Surrogate-model predictions

tetragonal TiSb2 (112) on orthorhombic RuB2 (001); ML-r2SCAN+rVV10; separation work 2.96 J/m²
cubic Mo3Ge (110) on trigonal GaPO4 (10-12); ML-r2SCAN+rVV10 (remark: this method failed a lab check: work of separation); separation work 2.57 J/m²
orthorhombic Cr3C (001) on orthorhombic NiGe (011); ML-r2SCAN+rVV10; separation work 4.39 J/m²
trigonal CaMg2N2 (0001) on cubic BaSnO3 (100); ML-r2SCAN+rVV10; separation work 2.02 J/m²
interface between Be (0001) and Si-terminated W5Si3-type W5Si3 (110); ML-r2SCAN+rVV10 (remark: this method has passed no lab check, and failed one on pairs that react); ideal work of separation (W_sep) 2.23 J/m²
hexagonal Zr5Ge3 (0001) on hexagonal TaSi2 (0001); ML-r2SCAN+rVV10; separation work 3.59 J/m²
cubic HoRh (110) on tetragonal CuInSe2 (110); ML-r2SCAN+rVV10 (remark: this method failed a lab check: work of separation); separation work 1.94 J/m²
tetragonal Pd4Se (001) on cubic RuSi (100); ML-r2SCAN+rVV10 (remark: this method failed a lab check: work of separation); separation work 3.65 J/m²
tetragonal Zr2Ni (211) on cubic Ni3Si (110); ML-r2SCAN+rVV10; separation work 4.84 J/m²
I4/mmm TiAl3(112) on P21/c MoO2(100); ML-r2SCAN+rVV10; separation work 2.41 J/m²
cubic V (111) on cubic Co (111); ML-r2SCAN+rVV10; separation work 4.68 J/m²
tetragonal NbP (101) on cubic ZrRu (100); ML-r2SCAN+rVV10; separation work 4.39 J/m²